Crystal  Symmetry  Functional  Electron effective mass m* [m₀]
Al3Ag2HgF15  Cm  ML-r²SCAN  11.0
Au2Bi4O9  Cmmm  ML-r²SCAN  0.70
TiGaBiSrO6  R3  ML-r2SCAN+U  1.86
TeS2O9  Cmce  ML-r²SCAN  1.49
CdCsGeP2  P-1  ML-r2SCAN+rVV10  0.58
MgZn2S3  Cc  ML-r²SCAN  0.233
Cs2RuBr5F  I4mm  ML-r2SCAN+rVV10  23.1
CoCaAs2O7  P21/c  ML-r2SCAN+U  0.48
Pd2NaS3  P-3m1  ML-HSE06 + spin-orbit coupling  0.44
CaSnSeS  Pmm2  ML-r2SCAN+rVV10  0.181
Li7GaCr6O14  C2/m  ML-r2SCAN+U  7.3
HfBa2Se4  P4/nmm  ML-r2SCAN+rVV10  0.30